Estimates, from a fitted model

# ML-estimated band gap energy [eV]; ML-estimated bulk modulus B [gigapascals]; ML-estimated formation enthalpy [eV per atom]
Cu<sub>3</sub>BeO<sub>4</sub>: 1.78 140 -1.31
Ba(GaO2)2 [Cccm]: 5.00 80 -2.58
SnS<sub>1.9</sub>Se<sub>0.1</sub>: 2.06 31 -0.52
Pt<sub>4</sub>Co<sub>3</sub>La<sub>2</sub>CaO<sub>12</sub>: 1.10 180 -1.82
InSeCl: 2.71 24 -0.96
In<sub>0.03</sub>Ga<sub>0.97</sub>N: 3.14 200 -0.70
Ca<sub>1.99</sub>Sr<sub>0.01</sub>Bi: 0.37 39 -0.88
MgK<sub>2</sub>P<sub>2</sub>SO<sub>10</sub>: 7.71 52 -2.48